Estimates from a network trained on simulations for known or invented materials (not first-principles results)

When Cd1 O6 Sr2 U1 in #14 is calculated with ML-r2SCAN, the sound velocity vT (shear mode) is 2.57 km s⁻¹.